Estimates, from a fitted model

# ML-estimated linear expansion coefficient [10⁻⁶/K]; ML-estimated melting point [K]; ML-estimated heat of formation [eV/atom]; ML-estimated volume per atom [Å³]
Sn-Bi compound Sn0.99Bi0.01 | 18.6 480 -0.04 28.1
CsCaN3H6 | 21.1 667 -0.48 12.38
As3Pb5 | 19.0 724 -0.12 27.4
NaCoS2 (sodium cobalt sulfide) | 14.5 1272 -0.8 17.27
P5Pd3O | 9.7 1128 -0.61 16.23
Sn0.5982Pb0.3988Se | 20.1 1145 -0.45 27.7
Eu5Ge2P6 (#55) | 12.1 1533 -1.1 24.8
VRbAsHO5 | 18.5 1027 -1.9 14.12
Fe2.2W0.8Si | 9.7 1814 -0.26 11.86
Mn2PdS6 | 10.7 1140 -0.59 18.50
GdInRhC (gadolinium indium rhodium carbide) | 10.5 1573 -0.52 17.30
Sb0.95P0.05 | 13.1 769 -0.02 29.8
CaHfF6 (Fm-3m) | -0.8 1468 -4.1 18.46
Te0.97Se0.03 | 27.3 671 -0.02 33.8
Cd2Ge (cadmium germanide) (#225) | 18.5 719 0.01 22.8
Hf2CI | 10.8 2327 -1.0 18.64